Calculated results with some random noise added

approximate r2SCAN predicts that W diffusing interstitially in hexagonal lanthanum sesquioxide (+2 charge state) has a migration barrier in the (0 0 1) plane of 2.33 eV.
approximate r2SCAN gives Ge diffusing interstitially in hexagonal boron nitride (neutral, unpaired electrons: 2) a migration barrier in the (0 0 1) plane of 0.06 eV.
approximate r2SCAN gives Pt diffusing interstitially in rhombohedral yttrium oxide fluoride (neutral) a migration barrier in the (0 0 1) plane of 1.31 eV.
approximate HSE06 gives F migration by the interstitial mechanism in SiC (P63mc) (4H, charge -1) a migration barrier in the (0 0 1) plane of 2.63 eV.